Surrogate-model predictions

* Fd-3m LaPt2(100) on Pm-3m KMgF3(100): estimated r2SCAN+rVV10 (remark: this method failed a lab check: work of separation) interface separation energy 1.43 J/m²
* HfC (100)/Ni (100) interface: estimated r2SCAN+rVV10 interface separation energy 3.09 J/m²
* I-43d Cu15Si4(110) on P-6m2 MoP(0001): estimated r2SCAN+rVV10 interface separation energy 4.17 J/m²
* P63/mmc Ti2AlC(0001) on P-3m1 Hf2N2S(0001): estimated r2SCAN+rVV10 (remark: this method failed a lab check: work of separation) interface separation energy 3.48 J/m²
* Im-3m W(111) on F-43m GaP(111)B: estimated r2SCAN+rVV10 (remark: this method failed a lab check: work of separation) interface separation energy 3.62 J/m²
* VNi3 (001)/MgPd (100) interface: estimated r2SCAN+rVV10 interface separation energy 3.84 J/m²
* P63/mmc Ru(10-10) on Cmcm Pd3S(111): estimated r2SCAN+rVV10 interface separation energy 3.8 J/m²
* B13C2 (0001)/Ge2ON2 (100) interface: estimated r2SCAN+rVV10 (remark: this method failed a lab check: work of separation) interface separation energy 3.6 J/m²
* ScSb (100)/Cu3Al (001) interface: estimated r2SCAN+rVV10 interface separation energy 1.79 J/m²
* FePt (001)/ZrSi2 (010) interface: estimated r2SCAN+rVV10 interface separation energy 5.07 J/m²
* Pm-3m NbRh3(110) on P63/mcm Zr5Ge3(10-10): estimated r2SCAN+rVV10 interface separation energy 4.93 J/m²
* Hf (0001) coating on SnO2 (110) (rutile structure): estimated r2SCAN+rVV10 (remark: this method failed a lab check: a work of adhesion's change between two substrates) work of interfacial separation per unit area 4.69 J/m²
* hexagonal CdS (0001)A/InP (111)A interface: estimated r2SCAN+rVV10 interface separation energy 0.84 J/m²
* Mo3Si (110)/Cu3NbS4 (110) interface: estimated r2SCAN+rVV10 (remark: this method failed a lab check: work of separation) interface separation energy 2.75 J/m²
* PtSn (10-11)/SnSe2 (0001) interface: estimated r2SCAN+rVV10 (remark: this method failed a lab check: work of separation) interface separation energy 1.09 J/m²
* MoSi2 (001)/Ga (001) interface: estimated r2SCAN+rVV10 interface separation energy 1.79 J/m²